Estimates, from a fitted model

For each compound: ML-estimated thermal conductivity [W/(m K)]; ML-estimated highest phonon frequency [cm⁻¹]; ML-estimated formation energy [eV per atom]; ML-estimated atomic volume Ω [Å³]
NiSn3P4 is 15.4 340 -0.20 20.2
Co0.96Ta3S5.9Se0.1 is 3.42 420 -1.12 17.22
KY0.99Er0.01F4 is 3.53 420 -4.03 15.01
rhombohedral ScFe3Si7 (R-3c, rhombohedral) is 5.9 480 -0.43 13.24
Hg0.81Mn0.19Te is 0.83 180 -0.25 32.1
Sr3Zn2Sb4 is 1.24 190 -0.78 30.0
Na9TlS5 is 1.75 250 -1.15 23.7
Rb3Bi2I6Cl3 is 0.236 220 -1.15 40.8
KLaRu2O6 is 4.32 710 -1.99 12.57
Zr3Sb4Rh3 is 4.57 250 -0.92 19.57
Ta2PtS6 is 14.9 410 -0.92 19.25
LaOSbTe2 is 1.19 400 -1.57 27.0
Zr1.97Si0.03Se1.2S2.8 is 5.7 350 -1.69 23.3
rhombohedral Ca1.008Mg0.984Fe0.003V0.002Mn0.003C2O6 (R-3, rhombohedral) is 5.9 1500 -2.39 10.60
Gd3Ga5Si2Te12S4 is 0.78 450 -0.85 28.5
La3In5O12 is 4.53 640 -2.62 14.42